{"compound": "Lu on amorphous ZrO2 with 7 O/nm² between them", "method": "ML-DFT-r2SCAN", "remark": "a learned potential made the glass", "unrelaxed work of separation [J/m²]": 4.88}
{"compound": "film of MgY on amorphous HfO₂", "method": "ML-DFT-r2SCAN", "remark": "a learned potential made the glass", "unrelaxed work of separation [J/m²]": 2.94}
{"compound": "film of crystalline Ni₃Ti on amorphous ZrO₂", "method": "ML-DFT-r2SCAN", "remark": "a learned potential made the glass", "unrelaxed work of separation [J/m²]": 3.54}
{"compound": "film of crystalline HfTiN₂ on amorphous ZrO₂", "method": "ML-DFT-r2SCAN", "remark": "a learned potential made the glass", "unrelaxed work of separation [J/m²]": 2.58}
{"compound": "film of crystalline RuZrN₂ on amorphous Al₂O₃, interfacial oxygen 4.5 nm⁻²", "method": "ML-DFT-r2SCAN", "remark": "a learned potential made the glass", "unrelaxed work of separation [J/m²]": 3.76}
{"compound": "film of W₃Ir on amorphous Al₂O₃, interfacial oxygen 4.5 nm⁻²", "method": "ML-DFT-r2SCAN", "remark": "a learned potential made the glass", "unrelaxed work of separation [J/m²]": 2.23}
{"compound": "film of crystalline HfNbC₂ on amorphous HfSiO₄", "method": "ML-DFT-r2SCAN", "remark": "a learned potential made the glass", "unrelaxed work of separation [J/m²]": 1.24}
{"compound": "film of crystalline MoTiC₂ on amorphous HfSiO₄", "method": "ML-DFT-r2SCAN", "remark": "a learned potential made the glass", "unrelaxed work of separation [J/m²]": 0.83}
{"compound": "film of largely disordered MoTa on amorphous ZrO₂", "method": "ML-DFT-r2SCAN", "remark": "a learned potential made the glass", "unrelaxed work of separation [J/m²]": 3.40}
{"compound": "crystalline HfWC2 on amorphous SiO2", "method": "ML-DFT-r2SCAN", "remark": "a learned potential made the glass", "unrelaxed work of separation [J/m²]": 1.08}
{"compound": "film of crystalline Hf on amorphous HfSiO₄, interfacial oxygen 4.5 nm⁻²", "method": "ML-DFT-r2SCAN", "remark": "a learned potential made the glass", "unrelaxed work of separation [J/m²]": 2.26}
{"compound": "film of largely disordered AuZr on amorphous HfO₂, interfacial oxygen 4.5 nm⁻²", "method": "ML-DFT-r2SCAN", "remark": "a learned potential made the glass", "unrelaxed work of separation [J/m²]": 3.97}
{"compound": "film of PtW on amorphous Al₂O₃", "method": "ML-DFT-r2SCAN", "remark": "a learned potential made the glass", "unrelaxed work of separation [J/m²]": 1.82}
{"compound": "film of Ti₃Zr on amorphous SiO₂", "method": "ML-DFT-r2SCAN", "remark": "a learned potential made the glass", "unrelaxed work of separation [J/m²]": 3.45}
{"compound": "film of Ta₃Si on amorphous SiO₂", "method": "ML-DFT-r2SCAN", "remark": "a learned potential made the glass", "unrelaxed work of separation [J/m²]": 1.50}
{"compound": "AlLa on amorphous Al2O3 with 7 O/nm² between them", "method": "ML-DFT-r2SCAN", "remark": "a learned potential made the glass", "unrelaxed work of separation [J/m²]": 2.52}
{"compound": "film of crystalline IrZrC₂ on amorphous HfO₂, interfacial oxygen 4.5 nm⁻²", "method": "ML-DFT-r2SCAN", "remark": "a learned potential made the glass", "unrelaxed work of separation [J/m²]": 3.25}
{"compound": "film of crystalline TaCuC₂ on amorphous HfO₂, interfacial oxygen 2 nm⁻²", "method": "ML-DFT-r2SCAN", "remark": "a learned potential made the glass", "unrelaxed work of separation [J/m²]": 3.05}
{"compound": "V3Nb on amorphous ZrO2", "method": "ML-DFT-r2SCAN", "remark": "a learned potential made the glass", "unrelaxed work of separation [J/m²]": 3.83}
{"compound": "film of crystalline Ti₃YC₄ on amorphous Al₂O₃", "method": "ML-DFT-r2SCAN", "remark": "a learned potential made the glass", "unrelaxed work of separation [J/m²]": 3.44}
{"compound": "film of MnRu on amorphous Al₂O₃", "method": "ML-DFT-r2SCAN", "remark": "a learned potential made the glass", "unrelaxed work of separation [J/m²]": 1.65}
{"compound": "film of CrIr on amorphous ZrO₂, interfacial oxygen 2 nm⁻²", "method": "ML-DFT-r2SCAN", "remark": "a learned potential made the glass", "unrelaxed work of separation [J/m²]": 2.99}
{"compound": "Co3Mo on amorphous HfO2", "method": "ML-DFT-r2SCAN", "remark": "a learned potential made the glass", "unrelaxed work of separation [J/m²]": 2.27}
{"compound": "film of Rh₃Ag on amorphous Al₂O₃", "method": "ML-DFT-r2SCAN", "remark": "a learned potential made the glass", "unrelaxed work of separation [J/m²]": 0.94}